Estimates, from a fitted model

Columns: ML-estimated polycrystalline Young's modulus [GPa]; ML-estimated formation enthalpy [eV/atom]; ML-estimated thermal conductivity λ [W/(cm K)]; ML-estimated average volume per atom [Å³]
Cr₂CS₀.₈Se₀.₂ = 220 -0.42 0.0432 11.41
Dy2Co12Al7 = 200 -0.40 0.186 13.51
ZnAl₂ = 90 -0.05 1.39 16.53
LiSr₄(GaN₂)₃ = 140 -0.82 0.0262 14.95
W₇Co₆ = 330 -0.03 0.172 13.21
Nb₀.₃Cr₂.₇ = 280 0.04 0.341 12.57
Yb0.96Ce0.04C0.994 = 110 -0.41 0.063 16.23
VZr₀.₇N₀.₃ = 180 -0.65 0.092 15.33
Ge₂Te₅P₂ = 51 -0.11 0.0086 26.8
Ti0.54Ta0.38V0.0752Si0.0048C = 500 -0.87 0.207 10.60
ErTiSn = 110 -0.62 0.085 23.0
AlFe₀.₃₈Mn₁.₆₂B₂ = 260 -0.42 0.129 9.37
CrAs₀.₈Sb₀.₂ = 160 -0.26 0.0461 16.39
LaCuBC (P4/nmm) = 150 -0.37 0.184 14.65
Na₃Fe₀.₂₅Al₀.₇₅F₆ (P2₁/c) = 68 -3.26 0.0247 12.13
Cu₄PtAl₅ = 170 -0.41 0.50 14.07